A fitted model's guesses

Au2PbS4(100) surface (Pnma, no. 62) (from the bulk band edges) was studied in ML-r²SCAN, where its ionization potential (IP) equals 5.23 eV.
The (110) surface of CsGa(NH2)4 (P4/n) (from the bulk band edges) was studied in ML-r2SCAN+rVV10, where its ionization potential (IP) equals 4.23 eV.
A (010)-oriented surface of lithium cyanate (LiOCN) (Pnma, no. 62) (from the bulk band edges) was studied in ML-r²SCAN, where its ionization potential (IP) equals 6.59 eV.
Within ML-r²SCAN, ZnSbVO6(10-1) surface (P1, no. 1) (from the bulk band edges) is found to have an ionization potential (IP) of 8.14 eV.